# Output of a DFT surrogate for real and hypothetical materials (not simulated directly)

La5NiSn2 (space group Pbam)
functional: ML-r2SCAN meta-GGA
bulk modulus B: 46 GPa

Li2PO3 (space group C2/m)
functional: ML-r2SCAN+rVV10
bulk modulus B: 69 GPa

Hf4CrMn3 (space group P4/mmm)
functional: ML-r2SCAN meta-GGA
bulk modulus B: 89 GPa

Ba12Ag6In (space group Im-3)
functional: ML-r2SCAN meta-GGA
bulk modulus B: 15 GPa

BaAu4Zn8Si (space group P4mm)
functional: ML-r2SCAN meta-GGA
bulk modulus B: 86 GPa

Ag2Al2SnS6 (space group C2/m)
functional: ML-r2SCAN meta-GGA
bulk modulus B: 42 GPa

Gd2In3Ni10As5 (space group Cmmm)
functional: ML-r2SCAN meta-GGA
bulk modulus B: 131 GPa

K4MnBr6 (space group R-3c)
functional: ML-r2SCAN+U+rVV10
bulk modulus B: 18 GPa